Surrogate-model predictions

compound  theory  remark  work of separation [J/m²]
SrMg(110) (Pm-3m) on TiGe2(111) (Fddd)  estimated r2SCAN+rVV10  -  1.9
AgAlTe2(110) (I-42d) on GeO2(10-11) (P3121)  estimated r2SCAN+rVV10  -  1.2
PdCoO2(01−12) with a W(110) overlayer  estimated r2SCAN+rVV10  this method has passed no lab check, and failed one on pairs that react  3.6
AuZn(100) (Pm-3m) on GeO2(100) (P42/mnm)  estimated r2SCAN+rVV10  this method failed a lab check: work of separation  1.7
Ti6O(0001) (P-31c) on GaP(111)A (F-43m)  estimated r2SCAN+rVV10  this method failed a lab check: work of separation  3
Nb2AlC(10-10) (P63/mmc) on Te(10-10) (P3121)  estimated r2SCAN+rVV10  this method failed a lab check: work of separation  1.9
PdCoO2(01-12) (R-3m) on CuAlS2(101) (I-42d)  estimated r2SCAN+rVV10  this method failed a lab check: work of separation  0.9
TiGa3(112) (I4/mmm) on LaMg(110) (Pm-3m)  estimated r2SCAN+rVV10  -  2.2